ML estimates for known or invented materials (not first-principles results)

[ML-GGA-PBEsol] tetragonal Sc7TeS7 [I4mm]: shear modulus G = 56 GPa
[ML-r2SCAN+rVV10] C2H9AgN2O2 [P21/c]: hole effective mass mh* = 2.23 m0
[ML-r2SCAN+rVV10] palladium monosilicide (101) (Pnma) on AlGa3N4 (010) (Cm) [wurtzite (11-20)] (remark: this method failed a lab check): work of separation per unit area = 1.85 J/m2
[ML-r2SCAN with HSE06 band edges] hexagonal Y3MgAlSe7 [P6_3], V_Al, at the allowed chemical potentials that minimize its formation energy (remark: further charges may be stable): formation energy for EF in the middle of the band gap = 1.58 eV
[ML-r²SCAN] scandium antimonide/zinc oxide (000-1) Schottky junction: interfacial energy γ = -3.22 J/m2
[ML-HSE] tetragonal YRhIn2 [P4/mmm]: predicted energy gap = 0.00 eV
[ML-r2SCAN+rVV10] bixbyite-type indium oxide (110) with a niobium (110) overlayer (remark: this method failed a lab check): interface separation energy = 3.09 J/m2
[ML-r²SCAN] orthorhombic RaIn2O4 [Amm2]: average linear thermal expansivity at T = 300 K = 9.0 ppm/K
[ML-r2SCAN with HSE06 band edges] triclinic ZrTiO4 [P-1], vanadium substitutional on zirconium (remark: further charges may be stable): (+/0) charge transition level above the VBM = 2.28 eV
[ML-r²SCAN] a-SiO2/(Mg,Y)Ox/a-HfO2 (Mg:Y = 50:50 in the interlayer) (remark: a learned potential made the glass; this method failed a lab check; the HfO2 is largely crystalline): threshold-voltage change (ΔVTH) = -0.371 V
[ML-HSE] triclinic Al8InGa3N12 [P-1], N_Al (remark: further charges may be stable): (+/0) charge transition level above the VBM = 1.94 eV
[ML-r²SCAN] MgCu6Ge2 [P4/mmm]: ΔHf = -0.01 eV/atom
[ML-r²SCAN] Ti6OAs2 [Pnnm], (100) surface: specific surface energy = 1.90 J/m2
[ML-HSE06 on a learned potential's paths] tetragonal CsIn8As7Te2 [P-4m2], diffusion of interstitial indium, ion charge: 3, path: the easiest: migration energy = 0.71 eV
[ML-r2SCAN+rVV10] orthorhombic KRbMg3Te4 [Pbam], (041) face: E_vac − E_VBM = 4.65 eV
[ML-r2SCAN+rVV10 with HSE06 band edges] Cmcm BaPd(010) on P63/mmc MoS2(0001) (remark: this method failed a lab check): electron Schottky barrier = 0.32 eV